Calculated results with some random noise added

crystal, case, functional, remark, binding energy (positive if they attract) (between neutral defects) [eV]
monoclinic hafnium oxide, Lu at the Hf position adjacent to Sr at the Hf position, approximate HSE06, the host may rearrange around Lu_Hf–Sr_Hf(0); the host may rearrange around Sr_Hf(0), 0.6